Calculated results with some random noise added

- monoclinic HfO2 (P21/c), N on O's site next to a vacancy of O: approximate HSE06 (remark: the host may rearrange around N_O–v_O(+7); N_O–v_O(+7) may not be converged; N_O–v_O(+6) may not be converged) transition level ε(+7/+6) measured from the VBM 0.63 eV
- zinc-blende boron arsenide (F-43m), interstitial silicon (Si(i)) diffusion, charge state +2: approximate r2SCAN (remark: In r2SCAN a form with the displaced host atom further from the guest, or the host further rearranged, lies up to 0.8 eV below the lowest compact form) migration barrier for 3D percolation 1.61 eV